ML-r²SCAN+rVV10 gives VB$_2$(10-11) (P6/mmm) on top of Nd$_2$O$_2$Se(0001) (P-3m1) (remark: this method failed a lab check) a work of separation (WoS) of 1.29 J/m².
ML-r²SCAN+rVV10 predicts that LaYO$_3$(100) (Pnma) on top of InN(11-20) (P6$_3$mc) (remark: this method failed a lab check) has a work of separation (WoS) of 1.63 J/m².
ML-r²SCAN+rVV10 predicts that F-43m AlSb(110) on Fm-3m Pb(100) (remark: this method failed a lab check) has a work of separation (WoS) of 0.72 J/m².
ML-r²SCAN+rVV10 gives NbAs$_2$(20-1) (C2/m) on top of SrMg$_2$Bi$_2$(0001) (P-3m1) (remark: this method failed a lab check) a work of separation (WoS) of 0.96 J/m².
ML-r²SCAN+rVV10 gives Pm-3m CoAl(110) on Fm-3m Rh(111) (remark: this method failed a lab check) a work of separation (WoS) of 4.86 J/m².
ML-r²SCAN+rVV10 gives SrTa$_2$O$_6$(100) (Pnma) on top of BiGaO$_3$(100) (Pcca) (remark: this method failed a lab check) a work of separation (WoS) of 1.85 J/m².
ML-r²SCAN+rVV10 gives PbTiO$_3$(210) (P4mm) on top of CuAu$_3$(110) (Pm-3m), fit 4 (remark: this method failed a lab check) a work of separation (WoS) of 1.38 J/m².
ML-r²SCAN+rVV10 predicts that NbN(10-10) (P-6m2) on top of KLaS$_2$(10-14) (R-3m) (remark: this method failed a lab check) has a work of separation (WoS) of 0.68 J/m².
ML-r²SCAN+rVV10 gives PtCoO$_2$(0001) (R-3m) on top of SrO(100) (Fm-3m) (remark: this method failed a lab check) a work of separation (WoS) of 1.74 J/m².
ML-r²SCAN+rVV10 predicts that FeAl$_3$Si$_2$(001) (Pbcn) on top of ZnV$_2$O$_6$(201) (C2/m) (remark: this method failed a lab check) has a work of separation (WoS) of 2.42 J/m².
ML-r²SCAN+rVV10 gives W$_5$Si$_3$(110) (I4/mcm) on top of MoS$_2$(0001) (P6$_3$/mmc) (remark: this method failed a lab check) a work of separation (WoS) of 1.25 J/m².
ML-r²SCAN+rVV10 gives YGe(010) (Cmcm) on top of ZrRu(111) (Pm-3m) (remark: this method failed a lab check) a work of separation (WoS) of 3.37 J/m².
ML-r²SCAN+rVV10 predicts that Pt(111) (Fm-3m) on top of SiO$_2$(100) (P4$_1$2$_1$2), fit 3 (remark: this method failed a lab check) has a work of separation (WoS) of 2.15 J/m².
ML-r²SCAN+rVV10 predicts that InBi(102) (P4/nmm) on top of BaHBr(001) (P4/nmm) (remark: this method failed a lab check) has a work of separation (WoS) of 0.25 J/m².
ML-r²SCAN+rVV10 predicts that R-3m KLaO2(0001) on P-3m1 HfSe2(0001) (remark: this method failed a lab check) has a work of separation (WoS) of 0.38 J/m².
ML-r²SCAN+rVV10 gives Al$_4$CO$_4$(010) (Cmc2$_1$) on top of V$_8$N(100) (P4$_2$/mnm) (remark: this method failed a lab check) a work of separation (WoS) of 2.75 J/m².
ML-r²SCAN+rVV10 gives C2/m AlNbO4(20-1) on 4H SiC(11-20) (remark: this method failed a lab check) a work of separation (WoS) of 1.27 J/m².
ML-r²SCAN+rVV10 gives Pr$_2$O$_2$Se(0001) (P-3m1) on top of GaAs(110) (F-43m) (remark: this method failed a lab check) a work of separation (WoS) of 0.66 J/m².
ML-r²SCAN+rVV10 gives Zn(10-10) (P6$_3$/mmc) on top of NaBr(100) (Fm-3m) (remark: this method failed a lab check) a work of separation (WoS) of 0.30 J/m².
ML-r²SCAN+rVV10 gives R-3 ZnPtF6(01-12) on C2/m CuAl(001) (remark: this method failed a lab check) a work of separation (WoS) of 3.06 J/m².
ML-r²SCAN+rVV10 gives MoO$_3$(100) (Pnma) on top of Sr$_2$ZnN$_2$(001) (I4/mmm) (remark: this method failed a lab check) a work of separation (WoS) of 1.33 J/m².
ML-r²SCAN+rVV10 predicts that SnF$_3$(100) (Fm-3m) on top of NiO(100) (Fm-3m) (remark: this method failed a lab check) has a work of separation (WoS) of 0.64 J/m².
ML-r²SCAN+rVV10 predicts that SrNb$_2$O$_6$(010) (P2$_1$/c) on top of DyCl$_3$(021) (Cmcm) (remark: this method failed a lab check) has a work of separation (WoS) of 0.59 J/m².
ML-r²SCAN+rVV10 predicts that Li(110) (Im-3m) on top of InSb(110) (F-43m) (remark: this method failed a lab check) has a work of separation (WoS) of 1.44 J/m².